| Compound | Symmetry | System | Method | Median lifetime (heat carriers) [ps] |
|---|---|---|---|---|
| BaCu2Se2 | Fddd | at 300 K | ML-r2SCAN | 5.3 |